| Crystal | Functional | Electron barrier [eV] |
|---|---|---|
| Al (001) in contact with Na2O (111) | ML-r2SCAN+rVV10 with HSE06 band edges | 2.53 |
| K(110) on LaPO4(010) (monazite structure) | ML-r2SCAN+rVV10 with HSE06 band edges | 1.87 |
| CuAu (101) in contact with ZrSiO4 (100) | ML-r2SCAN+rVV10 with HSE06 band edges | 2.21 |
| Ag (001) in contact with α-cristobalite-type SiO2 (001) | ML-r2SCAN+rVV10 with HSE06 band edges | 3.43 |
| K (110) in contact with SnO2 (110) | ML-r2SCAN+rVV10 with HSE06 band edges | -0.73 |
| Ir (001) in contact with BeAl2O4 (101) | ML-r2SCAN+rVV10 with HSE06 band edges | 4.94 |
| CuZn (110) in contact with Ca-terminated CaZrO3 (010) | ML-r2SCAN+rVV10 with HSE06 band edges | 2.11 |
| V(110) on InTaO4(−111) (wolframite structure) | ML-r2SCAN+rVV10 with HSE06 band edges | 1.29 |
| CoAl (110) in contact with Pb-terminated PbTiO3 (100) | ML-r2SCAN+rVV10 with HSE06 band edges | 1.13 |
| Co (0001) in contact with CaMoO4 (001) | ML-r2SCAN+rVV10 with HSE06 band edges | 0.72 |
| Pd (001) in contact with ZnTiO3 (0001) | ML-r2SCAN+rVV10 with HSE06 band edges | 2.43 |
| Al3Sc(111) on HfSiO4(101) (zircon structure) | ML-r2SCAN+rVV10 with HSE06 band edges | 2.88 |
| W (110) in contact with Sc2O3 (110) | ML-r2SCAN+rVV10 with HSE06 band edges | 1.75 |
| Pd (111) in contact with BaSO4 (001) | ML-r2SCAN+rVV10 with HSE06 band edges | 4.71 |
| Cr(110) on MgAl2O4(001) (spinel structure) | ML-r2SCAN+rVV10 with HSE06 band edges | 2.68 |
| Au (111) in contact with La-terminated La2SiO5 (010) | ML-r2SCAN+rVV10 with HSE06 band edges | 3.36 |
| Zr (0001) in contact with corundum-type Al2O3 (01−12) | ML-r2SCAN+rVV10 with HSE06 band edges | 3.32 |
| NiAl(110) on CaO(110) (rock salt structure) | ML-r2SCAN+rVV10 with HSE06 band edges | 1.76 |
| Cu (111) in contact with α-cristobalite-type SiO2 (001) | ML-r2SCAN+rVV10 with HSE06 band edges | 3.45 |
| Au(111) on ThO2(111) (fluorite structure) | ML-r2SCAN+rVV10 with HSE06 band edges | 3.35 |
| NiAl (110) in contact with Si2N2O (110) | ML-r2SCAN+rVV10 with HSE06 band edges | 4.05 |
| CuPd(110) on HfO2(−111) (baddeleyite structure) | ML-r2SCAN+rVV10 with HSE06 band edges | 2.32 |
| Hf(0001) on LaAlO3(11−20) (rhombohedral perovskite structure) | ML-r2SCAN+rVV10 with HSE06 band edges | 0.96 |
| Sb (0001) in contact with LaInO3 (001) | ML-r2SCAN+rVV10 with HSE06 band edges | 1.69 |
| Mg (0001) in contact with AlF3 (01−12) | ML-r2SCAN+rVV10 with HSE06 band edges | 1.95 |
| Pb (001) in contact with Al-terminated LiAlO2 (101) | ML-r2SCAN+rVV10 with HSE06 band edges | 2.97 |
| Pd (111) in contact with LaInO3 (001) | ML-r2SCAN+rVV10 with HSE06 band edges | 2.10 |
| Pb (111) in contact with LaAlO3 (10−10) | ML-r2SCAN+rVV10 with HSE06 band edges | 1.59 |
| Cu3Au (111) in contact with Sr-terminated SrZrO3 (101) | ML-r2SCAN+rVV10 with HSE06 band edges | 2.11 |
| Ga (010) in contact with Sn-terminated CaSnO3 (010) | ML-r2SCAN+rVV10 with HSE06 band edges | 1.04 |
| Ni (001) in contact with YOF (0001) | ML-r2SCAN+rVV10 with HSE06 band edges | 2.98 |
| Y(0001) on Si3N4(0001) (α-silicon nitride structure) | ML-r2SCAN+rVV10 with HSE06 band edges | 3.36 |